Predictions of a model fitted to DFT for known or invented materials (not simulated directly):

Within ML-HSE06 + spin-orbit coupling, the junction between In₀.₀₆₂₅Al₀.₅Ga₀.₄₃₇₅As₀.₈₇₅P₀.₁₂₅ and In₀.₃₁₂₅Ga₀.₆₈₇₅As₀.₀₆₂₅P₀.₉₃₇₅ (substrate: In₀.₁₂₅Ga₀.₈₇₅As(001)) (remark: this method failed a lab check) is found to have a conduction band offset of In₀.₃₁₂₅Ga₀.₆₈₇₅As₀.₀₆₂₅P₀.₉₃₇₅ with respect to In₀.₀₆₂₅Al₀.₅Ga₀.₄₃₇₅As₀.₈₇₅P₀.₁₂₅ of -0.2 eV. Within ML-HSE06 + spin-orbit coupling, the junction between In₀.₆₂₅Al₀.₃₇₅As₀.₆₈₇₅Sb₀.₃₁₂₅ and Ga₀.₃₁₂₅Al₀.₆₈₇₅Sb (substrate: InAs₀.₈₁₂₅Sb₀.₁₈₇₅(001)) (remark: this method failed a lab check) is found to have a conduction band offset of Al₀.₆₈₇₅Ga₀.₃₁₂₅Sb with respect to In₀.₆₂₅Al₀.₃₇₅As₀.₆₈₇₅Sb₀.₃₁₂₅ of 0.9 eV. the junction between Ge and ZnSe₀.₅₆₂₅S₀.₄₃₇₅ (substrate: ZnSe(001)) was studied in ML-HSE06 + spin-orbit coupling (remark: this method failed a lab check), where its conduction band offset of ZnS₀.₄₃₇₅Se₀.₅₆₂₅ with respect to Ge equals 0.1 eV. the junction between In₀.₃₁₂₅Ga₀.₆₈₇₅As₀.₃₁₂₅Sb₀.₆₈₇₅ and GaSb (substrate: AlAs₀.₁₂₅Sb₀.₈₇₅(001)) was studied in ML-HSE06 + spin-orbit coupling (remark: this method failed a lab check), where its conduction band offset of GaSb with respect to In₀.₃₁₂₅Ga₀.₆₈₇₅As₀.₃₁₂₅Sb₀.₆₈₇₅ equals 0.4 eV.